Estimates, from a fitted model

In contrast, TiB1.91Ge0.06 has an ML-estimated formation enthalpy of -1.0 eV/atom.